ML-r2SCAN meta-GGA predicts that Pd₃SrBa₄ (Cc) has a plasma frequency ωp of 1.30 eV.

ML-r2SCAN meta-GGA gives Ga7Fe9Ir6Au27 (P21/c) a plasma frequency ωp of 3.18 eV.

ML-r2SCAN+U gives FeBi₃Ra₄O₁₂ (Im3̄m) a plasma frequency ωp of 2.30 eV.

ML-r2SCAN meta-GGA predicts that NiIn₂Pr₂La₇ (C2/m) has a plasma frequency ωp of 2.10 eV.

ML-r2SCAN meta-GGA gives Pd₄CaGe₁₂ (Im3̄) a plasma frequency ωp of 3.87 eV.

ML-r2SCAN meta-GGA predicts that CuSc₃Y₃S₂ (P6̄2m) has a plasma frequency ωp of 2.25 eV.

ML-r2SCAN meta-GGA gives MnRh2Zn8 (Pm) a plasma frequency ωp of 3.77 eV.

ML-r2SCAN meta-GGA predicts that Ni₃CuVAl₅ (P4/mmm) has a plasma frequency ωp of 3.78 eV.

ML-r2SCAN meta-GGA gives MgCuAsRh (R3m) a plasma frequency ωp of 5.03 eV.

ML-r2SCAN meta-GGA predicts that Mg4HfIn5 (P1) has a plasma frequency ωp of 4.55 eV.

ML-r2SCAN meta-GGA predicts that Nd4EuMn2Ge7 (P4/mbm) has a plasma frequency ωp of 1.65 eV.

ML-r2SCAN meta-GGA predicts that Nb₅Np₉Ge₃N₅ (Fmmm) has a plasma frequency ωp of 1.72 eV.

ML-r2SCAN meta-GGA predicts that MnFeP2 (Pmc21) has a plasma frequency ωp of 1.74 eV.

ML-r2SCAN meta-GGA predicts that CuAu₃La₂ (P3̄m1) has a plasma frequency ωp of 3.71 eV.

ML-r2SCAN meta-GGA predicts that Sc6Mo5Au3C5 (P-3m1) has a plasma frequency ωp of 2.41 eV.

ML-r2SCAN meta-GGA gives HfTiSi (P4/nmm) a plasma frequency ωp of 3.71 eV.